{"compound": "tetragonal MgF2 (100) deposited on cubic In2O3 (110)", "method": "ML-r2SCAN+rVV10 with HSE06 band edges", "valence offset (film less substrate) [eV]": -3.1}
{"compound": "tetragonal LaOF (100) deposited on cubic CsH (110), fit 2", "method": "ML-r2SCAN+rVV10 with HSE06 band edges", "valence offset (film less substrate) [eV]": -1.7}
{"compound": "tetragonal Ba2OTe (001) deposited on monoclinic Pb2O3 (100)", "method": "ML-r2SCAN+rVV10 with HSE06 band edges", "valence offset (film less substrate) [eV]": 1.0}
{"compound": "orthorhombic Te2SO7 (010) deposited on SiC (110) [F-43m]", "method": "ML-r2SCAN+rVV10 with HSE06 band edges", "valence offset (film less substrate) [eV]": -2.6}
{"compound": "Fm-3m LiF(100) on Immm RbO(001)", "method": "ML-r2SCAN+rVV10 with HSE06 band edges", "valence offset (film less substrate) [eV]": -7.2}
{"compound": "cubic CdF2 (110) deposited on chalcopyrite AgAlTe2 (110)", "method": "ML-r2SCAN+rVV10 with HSE06 band edges", "valence offset (film less substrate) [eV]": -4.5}
{"compound": "rhombohedral RbLuSe2 (10-11) deposited on tetragonal HfO2 (100)", "method": "ML-r2SCAN+rVV10 with HSE06 band edges", "valence offset (film less substrate) [eV]": 2.2}
{"compound": "P63/mmc InGaO3(0001) on F-43m InP(110)", "method": "ML-r2SCAN+rVV10 with HSE06 band edges", "valence offset (film less substrate) [eV]": -2.5}